# A fitted model's guesses for possibly hypothetical materials (not first-principles results)

ML-DFT (r2SCAN) run on Sn6Ir7Y4(100) surface (Im-3m, cubic) finished: Ead of H using r²SCAN = -1.12 eV
ML-DFT (r2SCAN) run on Nd3Sc2Lu3O12 (Ia-3d) finished: bulk modulus K = 143 GPa
ML-r2SCAN with HSE06 band edges run on Y2CuBr8 (C2/m, monoclinic), v_Br (remark: further charges may be stable) finished: (+1/0) level relative to the valence band maximum = 1.46 eV
ML-r2SCAN+rVV10 with HSE06 band edges run on orthorhombic Ca2Ge(100)/tetragonal BaTiO3(100) finished: valence band offset (Ca2Ge relative to BaTiO3) = 3.41 eV